These calculated values have been blurred a little, so none is exact

crystal & symmetry & case & functional & remark & result \\
\hline
CaF2 & Fm-3m & Na_Ca-H_i complex & approximate HSE06 & - & transition level above valence band (+1/0) 1.15 eV \\
monoclinic Ga2O3 & - & single C atom replacing O as a nearest neighbour of a single O vacancy & approximate HSE06 & C_O–v_O(+6) may not be converged; the host may rearrange around C_O–v_O(+4); the host may rearrange around C_O–v_O(+6) & transition level above valence band (+6/+4) 1.78 eV \\
molybdenite (MoS2) & P63/mmc & one W atom in place of a host Mo atom paired with an empty S lattice site at nearest-neighbour distance & approximate HSE06 & - & transition level above valence band (0/-1) 0.85 eV \\
diamond cubic Si & Fd-3m & first-neighbour pair formed by B on the Si sublattice and Al substituting for Si & approximate HSE06 & - & transition level for -1/-2 relative to the VBM 0.43 eV \\
2H-WS2 & - & missing W atom & approximate HSE06 & - & thermodynamic 0/-1 level above the valence band 0.42 eV \\
CuAu-I ordered InGaAs2 & - & silicon substituting for indium next to a V_Ga vacancy, an ordered alloy & approximate HSE06 & Si_In–v_Ga can rearrange into a lower defect & transition level above valence band (-1/-2) 0.85 eV \\
monoclinic HfO2 & - & Lu_Hf-Nb_Hf complex & approximate HSE06 & - & -1/-2 thermodynamic level (from VBM) 4.72 eV \\
zinc-blende GaAs & - & complex of an O atom occupying an As site and Si in place of one Ga atom & approximate HSE06 & - & location of ε(+2/0) above the valence band edge 1.04 eV \\
wurtzite AlN & P63mc & Ca on the Al site & approximate HSE06 & - & energy of the 0/-1 transition above the valence band top 1.12 eV \\
α-quartz SiO2 & - & Si vacancy beside a Ge_Si substitution & approximate HSE06 & Ge_Si–v_Si(-1) may not be converged; Ge_Si–v_Si(-2) can rearrange into a lower defect; Ge_Si–v_Si(-2) may not be converged; Ge_Si–v_Si can rearrange into a lower defect & transition level above valence band (-1/-2) 4.85 eV \\
zinc-blende InP & - & H_i interstitial & approximate HSE06 & - & +1/-1 level relative to the VBM 1.05 eV \\
bixbyite Y2O3 & - & complex of a Zr atom occupying an Y site and the O vacancy & approximate HSE06 & - & thermodynamic charge transition level (0/-1) from the valence band 4.98 eV \\